Rough figures, taken from calculations and perturbed at random.

For tetragonal GeO2(100)/cubic GaN(100), we find the approximate r²SCAN+rVV10 work of separation W_sep to be about 3.36 J/m².
The approximate r²SCAN result for the partitioning energy (bulk In0.25Ga0.75N minus bulk GaN) of Mn replacing Ga or In at the interface of In0.25Ga0.75N grown on GaN(0001) (sheet concentration of 2.85×10¹⁴ atoms/cm²) (remark: a nearly equal site gives another shift) is about -0.29 eV.
Approximate HSE trap level Et − Ev (-/2-) for a silicon–silicon defect pair (SiAs–SiAs) in ZB gallium arsenide: about 0.16 eV.
The approximate r²SCAN number for the migration barrier for 3D percolation of platinum hopping between interstitial positions in rhombohedral lithium tantalate (2+ charge state) is 1.50 eV.
Method: approximate HSE06 with spin–orbit coupling; property: conduction band offset of AlAs0.4375Sb0.5625 with respect to In0.6875Al0.3125As; structure: In0.6875Al0.3125As/AlAs0.4375Sb0.5625 on InP(001); value: 0.8 eV.
As for an Au(111) coating on Ti-terminated Ti2SC(0001), the work of separation W_sep with approximate r²SCAN+rVV10 comes out at 4.3 J/m².
The approximate PBE0 binding energy (F_O^+ + V_In^3- → (F_O–V_In)^2-, positive means attraction) for a vacancy–fluorine defect pair (VIn–FO) in bixbyite indium oxide is about 1.83 eV.
When a vacancy–nitrogen defect pair (VIn–NO) in IGZO (P2/m, alloy in an ordered configuration) is treated with approximate PBE0, the trap level Et − Ev (0/3-) is about 2.96 eV.
